ML-r2SCAN+rVV10 predicts that a neutral S monovacancy in ScBi2S4Cl (space group #176) (sulfur chemical potential at its upper limit) has a defect formation energy of 2.10 eV.
ML-r2SCAN+rVV10 predicts that the (100) surface of VCu6SnTe8 (space group P21/m) has a work function of 4.99 eV.
ML-DFT (r2SCAN) gives NbMg2LaGe9N16 (space group #31) a bulk modulus of 155 GPa.
ML-r2SCAN+rVV10 gives ZnCu2GeTe2Se2 (space group #5) a bulk modulus of 64 GPa.
ML-DFT (r2SCAN) predicts that the (100) surface of Tm3Al5O12 (space group Ia-3d) has a surface energy of 2.10 J/m2.
ML-r2SCAN+rVV10 predicts that the (0001) surface plane of Ru3As14 (space group #164) has a surface energy of 1.06 J/m2.
ML-DFT (r2SCAN) predicts that PtYGe2 (space group #63) has a plasma frequency of 4.56 eV.
ML-r2SCAN+rVV10 predicts that a single V ↔ Mn site swap in V2MnS4 (space group #12) (charge: 0) has an energy to exchange two nearby atoms of 0.48 eV.